Machine-learning estimates, not calculations

When substitutional vanadium complexed with a F interstitial in Ge is calculated with ML-DFT-HSE06, the binding energy (positive if they attract) (between neutral defects) is 1.59 eV.

We ran ML-predicted DFT-HSE06 on vanadium on the Si site complexed with a Co interstitial in 4H-CSi and found that its binding energy (positive if they attract) (between neutral defects) is 1.85 eV.

We ran ML-DFT-r2SCAN on migration of the Hf interstitial in SeZn (q = +2) and found that its migration barrier is 1.39 eV.

We ran ML-estimated DFT-r2SCAN on migration of the Cr interstitial in AsGa (q = +3) and found that its migration barrier is 1.31 eV.

We ran surrogate DFT-HSE06 on Fe on the B site complexed with an O interstitial in BN [F-43m] and found that its binding energy (positive if they attract) (between neutral defects) is 0.83 eV.

When substitutional P complexed with a native Si interstitial in Si is calculated with surrogate DFT-HSE06 (remark: shallow levels aren't counted), the transition level above valence band (+3/+1) is 0.03 eV.

We ran ML-predicted DFT-HSE06 on B on La's site next to S on O's site in hexagonal La2O3 [P-3m1] and found that its binding energy (positive if they attract) (between neutral defects) is 1.52 eV.

When Mg on the Zr site complexed with P on the Zr site in m-O$_{2}$Zr is calculated with ML-DFT-HSE06, the binding energy (positive if they attract) (Fermi level at the host's own trapped hole's level) is 0.13 eV.

We ran ML-predicted DFT-HSE06 on C on O's site next to interstitial Fe in HfO2 [Pca21] and found that its binding energy (positive if they attract) (C_O(-1) + Fe_i(+1) → C_O–Fe_i(0)) is 1.88 eV.

We ran ML-DFT-HSE06 on Sb on the Al site complexed with an O monovacancy in α-Al$_{2}$O$_{3}$ (remark: shallow levels aren't counted) and found that its transition level above valence band (+1/0) is 5.01 eV.

We ran ML-DFT-HSE06 on B on the Y site complexed with Cl on the O site in cubic O$_{3}$Y$_{2}$ and found that its binding energy (positive if they attract) (B_Y(-1) + Cl_O(0) → B_Y–Cl_O(-1)) is 2.08 eV.

When Zr on the Si site complexed with a Cr interstitial in α-quartz O$_{2}$Si is calculated with ML-DFT-HSE06, the binding energy (positive if they attract) (between neutral defects) is 0.64 eV.